Estimates for ideal, clean interfaces

{"formula": "P6/mmm CoSn(0001) on P-3m1 TiTe2(0001)", "xc": "ML-r2SCAN+rVV10", "interfacial work of separation [J/m2]": 0.91}
{"formula": "Pr2O2S(01-11) covered by Ru2Si(001)", "xc": "ML-r2SCAN+rVV10", "remark": "this method failed a lab check: work of separation", "interfacial work of separation [J/m2]": 1.43}
{"formula": "NaCl(100) covered by SmRh(100)", "xc": "ML-r2SCAN+rVV10", "remark": "this method failed a lab check: work of separation", "interfacial work of separation [J/m2]": 0.62}
{"formula": "BaMg2As2(0001) covered by Tm(0001)", "xc": "ML-r2SCAN+rVV10", "remark": "this method failed a lab check: work of separation", "interfacial work of separation [J/m2]": 1.62}
{"formula": "Fm-3m Au(110) on P63/mmc Zr3Al3C5(0001)", "xc": "ML-r2SCAN+rVV10", "interfacial work of separation [J/m2]": 2.85}
{"formula": "Pm-3m TiRe(110) on Fm-3m MgSe(100)", "xc": "ML-r2SCAN+rVV10", "remark": "this method failed a lab check: work of separation", "interfacial work of separation [J/m2]": 1.76}
{"formula": "LiZnN(110) covered by Ag(111)", "xc": "ML-r2SCAN+rVV10", "remark": "this method failed a lab check: work of separation", "interfacial work of separation [J/m2]": 1.26}
{"formula": "PrOI(001) covered by NbRu(111)", "xc": "ML-r2SCAN+rVV10", "remark": "this method failed a lab check: work of separation", "interfacial work of separation [J/m2]": 0.77}
{"formula": "I4/mcm Mo5Si3(101) on Cmc21 Zn2PN3(100)", "xc": "ML-r2SCAN+rVV10", "remark": "this method failed a lab check: work of separation", "interfacial work of separation [J/m2]": 2.32}
{"formula": "Mo5Si3(100) covered by MgPd(100)", "xc": "ML-r2SCAN+rVV10", "interfacial work of separation [J/m2]": 3.76}
{"formula": "Y4C5(110) covered by YB2(10-10)", "xc": "ML-r2SCAN+rVV10", "interfacial work of separation [J/m2]": 3.58}
{"formula": "trigonal SiO2(10-11) covered by Ir(111)", "xc": "ML-r2SCAN+rVV10", "remark": "this method failed a lab check: work of separation", "interfacial work of separation [J/m2]": 2.34}
{"formula": "Pnnm CuSe2(010) on P213 FeSi(110)", "xc": "ML-r2SCAN+rVV10", "remark": "this method failed a lab check: work of separation", "interfacial work of separation [J/m2]": 1.81}
{"formula": "V(100) covered by YGe3(001)", "xc": "ML-r2SCAN+rVV10", "interfacial work of separation [J/m2]": 3.1}
{"formula": "Mo2N(100) covered by CuS2(110)", "xc": "ML-r2SCAN+rVV10", "interfacial work of separation [J/m2]": 2.84}
{"formula": "RbPrSe2(0001) covered by BP(100)", "xc": "ML-r2SCAN+rVV10", "interfacial work of separation [J/m2]": 0.49}
{"formula": "C2/m TaAs2(20-1) on I4/mmm Gd2BiO2(001)", "xc": "ML-r2SCAN+rVV10", "interfacial work of separation [J/m2]": 2.66}
{"formula": "SnWO4(010) covered by NbSb2(001)", "xc": "ML-r2SCAN+rVV10", "remark": "this method failed a lab check: work of separation", "interfacial work of separation [J/m2]": 1.22}
{"formula": "TiSb2(110) covered by FePt(001)", "xc": "ML-r2SCAN+rVV10", "interfacial work of separation [J/m2]": 3.51}
{"formula": "Fmmm Rb2P3(001) on I-42d CuAlS2(101)", "xc": "ML-r2SCAN+rVV10", "interfacial work of separation [J/m2]": 0.42}
{"formula": "Cmcm ScSi(111) on R-3c Ga2O3(01-12)", "xc": "ML-r2SCAN+rVV10", "remark": "this method failed a lab check: work of separation", "interfacial work of separation [J/m2]": 1.74}
{"formula": "I41/a SrMoO4(112) on R-3m TlErS2(0001)", "xc": "ML-r2SCAN+rVV10", "interfacial work of separation [J/m2]": 0.26}
{"formula": "Fm-3m Ag(110) on P-3m1 SnS2(0001)", "xc": "ML-r2SCAN+rVV10", "remark": "this method failed a lab check: work of separation", "interfacial work of separation [J/m2]": 0.91}
{"formula": "SrMg2Bi2(10-11) covered by Tc(0001)", "xc": "ML-r2SCAN+rVV10", "remark": "this method failed a lab check: work of separation", "interfacial work of separation [J/m2]": 1.59}